Surrogate-model predictions

[ML-estimated HSE06] tungstenite (WS2) [P63/mmc], one Na atom in place of a host W atom immediately neighbouring a single Be atom replacing W: charge-neutral pair binding energy = 1.96 eV
[surrogate HSE06] α-quartz SiO2, 1NN complex of one Na atom in place of a host Si atom with Mg at a site normally held by Si: binding energy (positive if they attract) (between neutral defects) = 4.11 eV
[ML-predicted DFT-r2SCAN] 3C-SiC, vanadium diffusing interstitially, charge state +2: migration barrier = 2.8 eV
[estimated HSE06] bixbyite In2O3, P_O-Zn_In pair (remark: shallow levels aren't counted): location of ε(+2/0) above the valence band edge = 2.31 eV
[estimated HSE06] monoclinic ZrO2, Be_Zr-H_i complex (remark: shallow levels aren't counted): thermodynamic +1/-1 level above the valence band = 1.19 eV
[estimated HSE06] rutile TiO2, vacancy of O next to interstitial C (remark: shallow levels aren't counted): +4/+2 level below the conduction band minimum = 1.01 eV
[surrogate HSE06] InGaZnO4 [P2/m], complex of substitutional lanthanum on the indium sublattice and a vacancy on the oxygen site, an ordered alloy: binding energy of the pair in charge state 0 = -0.08 eV
[estimated HSE06] β-Si3N4, nearest-neighbour configuration of Ag substituting for Si and an interstitial C atom (remark: shallow levels aren't counted): transition level for +1/0 relative to the VBM = 0.87 eV
[ML-estimated HSE06] polar orthorhombic HfO2, Y-on-Hf substitution next to the As-on-Hf substitution: reaction energy gain for As_Hf(+1) + Y_Hf(-1) → As_Hf–Y_Hf(0) = 0.42 eV
[ML-HSE06] zinc-blende GaAs, nearest-neighbor pair of an O atom at an interstitial site and substitutional Si on the Ga sublattice: binding energy (positive if they attract) (between neutral defects) = 0.32 eV
[ML-HSE06] zinc-blende BAs, first-neighbour pair formed by a single Co interstitial and the As-on-B substitution: binding energy of the neutral pair = 0.62 eV
[estimated HSE06] cubic diamond (C), S_C-N_i pair: association energy for S_C(+1) + N_i(0) → S_C–N_i(+1) = 3.43 eV
[ML-estimated HSE06] hexagonal La2O3 [P-3m1], complex of a Ge_La substitution and a N_i interstitial (remark: shallow levels aren't counted): ε(+3/+2) − E_V = 1.93 eV
[ML-predicted r2SCAN] Al2O3, Mn_Al–V_Al complex [-3], corundum: activation energy for migration = 2.49 eV
[ML-estimated HSE06] cubic ZnSe, nearest-neighbor pair of La substituting for Zn and B at a Zn site: binding energy (positive if they attract) (Fermi level at the valence band's top) = -0.01 eV
[surrogate hybrid DFT (HSE06)] Si, defect pair of vanadium at an interstitial site and vanadium at an interstitial site (remark: shallow levels aren't counted): transition level ε(2+/+) measured from the VBM = 0.42 eV